Estimates for ideal, clean interfaces

film of NiAl (110) on YF3 (001) | surrogate r2SCAN+rVV10 (remark: this method failed a lab check: a work of adhesion's change between two substrates) | work of separation: 0.64 J/m²
monoclinic HfO2 (11-1) grown on CuGaO2 (01-12) | surrogate r2SCAN+rVV10 | work of separation: 1.55 J/m²
P-1 HfZrO4(001) [baddeleyite (001)] on R-3c InF3(10-14) | surrogate r2SCAN+rVV10 | work of separation: 1.89 J/m²
R-3c LaCuO3(10-14) on R3m BaTiO3(11-20) | surrogate r2SCAN+rVV10 (remark: this method failed a lab check: work of separation) | work of separation: 2.75 J/m²
I-42d AgInS2(110) on P-4m2 AlGaAs2(100) [zincblende (110)] | surrogate r2SCAN+rVV10 | work of separation: 1.65 J/m²
KNdS2 (10-14) grown on AlSb (100) | surrogate r2SCAN+rVV10 | work of separation: 0.8 J/m²
hexagonal La (0001) grown on TlBiTe2 (0001) | surrogate r2SCAN+rVV10 (remark: this method failed a lab check: work of separation) | work of separation: 1.47 J/m²
SrNb4O6 (001) grown on NbIr (100) | surrogate r2SCAN+rVV10 | work of separation: 2.44 J/m²
Cu2SnTe3 (121) grown on RbLaS2 (0001) | surrogate r2SCAN+rVV10 (remark: this method failed a lab check: work of separation) | work of separation: 0.32 J/m²
BaTiSi3O9 (0001) grown on SnS2 (0001) | surrogate r2SCAN+rVV10 | work of separation: 0.31 J/m²
tetragonal MoO2 (001) grown on LiTl (100) | surrogate r2SCAN+rVV10 | work of separation: 1.86 J/m²
CdTe (111)B grown on PbO (100) | surrogate r2SCAN+rVV10 | work of separation: 0.3 J/m²
film of Pb (111) on B-terminated HfB2 (0001) | surrogate r2SCAN+rVV10 (remark: this method has passed no lab check, and failed one on pairs that react) | work of separation: 2.17 J/m²
Ni3Si (100) grown on BaSiF6 (11-20) | surrogate r2SCAN+rVV10 (remark: this method failed a lab check: work of separation) | work of separation: 0.5 J/m²
Mo3B2 (201) grown on ScNiBi (110) | surrogate r2SCAN+rVV10 (remark: this method failed a lab check: work of separation) | work of separation: 3.1 J/m²
R-3m Sb(0001) on Pm-3n Nb3Sn(100) | surrogate r2SCAN+rVV10 | work of separation: 2.11 J/m²
V6Si5 (010) grown on YIr2 (100) | surrogate r2SCAN+rVV10 | work of separation: 4.29 J/m²
Pmn21 Cu2MgSiSe4(010) on Pmn21 Ag3AsS4(010) | surrogate r2SCAN+rVV10 | work of separation: 0.7 J/m²
R-3m Bi4Se3(0001) on P-3m1 CaO2H2(0001) | surrogate r2SCAN+rVV10 (remark: this method failed a lab check: work of separation) | work of separation: 0.24 J/m²
AuZn (110) grown on SrS (100) | surrogate r2SCAN+rVV10 (remark: this method failed a lab check: work of separation) | work of separation: 0.75 J/m²
P63/mmc Ti3AlC2(0001) on Cmc21 MoP2(010) | surrogate r2SCAN+rVV10 | work of separation: 3.54 J/m²
CuAl2 (211) grown on K2O (110) | surrogate r2SCAN+rVV10 (remark: this method failed a lab check: work of separation) | work of separation: 1.53 J/m²
Ba2CaWO6 (112) grown on LaLuO3 (100) | surrogate r2SCAN+rVV10 | work of separation: 2.48 J/m²
V2AlC (0001) grown on Rb2O (111) | surrogate r2SCAN+rVV10 (remark: this method failed a lab check: work of separation) | work of separation: 0.76 J/m²
I-42d AgAlSe2(101) on P63/mmc YSF(0001) | surrogate r2SCAN+rVV10 | work of separation: 0.72 J/m²
Au (111) grown on Ba2ZnO3 (010) | surrogate r2SCAN+rVV10 (remark: this method failed a lab check: work of separation) | work of separation: 0.71 J/m²
Fm-3m TiC(100) on I-42d CuInS2(110) | surrogate r2SCAN+rVV10 (remark: this method failed a lab check: work of separation) | work of separation: 0.91 J/m²
Pm-3m ZrRu(100) on P6222 TaGe2(0001) | surrogate r2SCAN+rVV10 | work of separation: 4.19 J/m²
SiS2 (010) grown on Cu2ZnGeSe4 (001) | surrogate r2SCAN+rVV10 | work of separation: 0.4 J/m²
NiAl (110) grown on NbAs (103) | surrogate r2SCAN+rVV10 | work of separation: 2.08 J/m²
CuAu3 (111) grown on ZnPdF6 (0001) | surrogate r2SCAN+rVV10 (remark: this method failed a lab check: work of separation) | work of separation: 1.37 J/m²
Ta2GaC (0001) grown on NdTe (100) | surrogate r2SCAN+rVV10 | work of separation: 2.17 J/m²